Rh(001)/Y2SiO5(−111) interface by ML-r²SCAN+rVV10 with HSE06 band edges -> Schottky barrier height for electrons 3.35 eV